Machine-learning estimates, not calculations

Formula  Functional  Remark  Work of separation [J/m²]
Pm-3m HoRh(110) on Fm-3m InTe(110)  ML-estimated r2SCAN+rVV10  -  1.82
LiF(100) with a Pb(111) overlayer  ML-estimated r2SCAN+rVV10  this method failed a lab check: work of separation  0.24
HfC(100) with an Ag(111) overlayer  ML-estimated r2SCAN+rVV10  -  1.6
C2/m Nb6C5(110) on F-43m InSb(110)  ML-estimated r2SCAN+rVV10  this method failed a lab check: work of separation  1.78
GaPO4(01−12) with an Os(0001) overlayer  ML-estimated r2SCAN+rVV10  this method failed a lab check: a work of adhesion's change between two substrates  1.31
ZrN(100) with a PdCu3(100) overlayer  ML-estimated r2SCAN+rVV10  -  2.56
FePt(100) with a PtSb(10-10) overlayer  ML-estimated r2SCAN+rVV10  -  2.63
C2/m Ni3Sn4(100) on P6/mmm YbSi2(11-20)  ML-estimated r2SCAN+rVV10  -  2.45
YAlO3(001) with a Sb(0001) overlayer  ML-estimated r2SCAN+rVV10  this method failed a lab check: a work of adhesion's change between two substrates  0.43
Pd(100) with a NbIr(101) overlayer  ML-estimated r2SCAN+rVV10  -  4.45
PtS2(0001) with a NbC(100) overlayer  ML-estimated r2SCAN+rVV10  this method failed a lab check: work of separation  1.02
RbGeI3(100) with an Ir2P(100) overlayer  ML-estimated r2SCAN+rVV10  this method failed a lab check: work of separation  1.5